Machine-learning estimates, not calculations

film of γ-Ni(100) on tetragonal Cr5B3(001) by ML-estimated r²SCAN+rVV10 -> interface separation energy 6.04 J/m²
film of α-CaF2(111) on trigonal CuScS2(11-20) by ML-estimated r²SCAN+rVV10 -> interface separation energy 0.72 J/m²
film of rhombohedral AlF3(10-14) on orthorhombic Ag2SeO4(011) by ML-estimated r²SCAN+rVV10 -> interface separation energy 0.76 J/m²
P63/mmc MoS2(0001) on I41/a BaMoO4(101) by ML-estimated r²SCAN+rVV10 -> interface separation energy 0.32 J/m²